Estimates, from a fitted model

Columns: ML-estimated linear thermal expansion coefficient [ppm/°C]; ML-estimated thermal conductivity [W m⁻¹ K⁻¹]; ML-estimated formation enthalpy [eV/atom]; ML-estimated Young's modulus [GPa]
LaZn0.06Cr0.94O3: 9 4.30 -3.17 235
Ge4NiPdY2 (Amm2, orthorhombic): 13 15.3 -0.78 117
Ni0.09Co0.91Cr2O4: 7.5 7.9 -2.12 197
Cr3H6Mo3O18Tm2: 11 2.16 -2.13 125
Sb4Ag12S13: 17 0.322 -0.21 17.7
Cr21Se23Tl5: 14 1.00 -0.59 54
AlFe2Ga2: 17 7.8 -0.24 159
Be6MgN8Ta2: 7.5 7.1 -1.18 322
Ca0.05Gd1.95Sn2O7: 7.8 2.83 -2.89 233
Cr10CuO10S6: 9 4.98 -1.74 160
MnAlH10C2 (P212121): 19 2.51 -0.10 26.6
Pr2Se2Te (Immm, orthorhombic): 10 1.74 -2.03 63
Mo6Si2Ti: 7.1 21.7 -0.39 331
BSi2V6: 9 22.4 -0.60 324
Ge2SB: 9 24.0 -0.28 87
Mn0.89Zn0.11O: 12 4.34 -1.97 142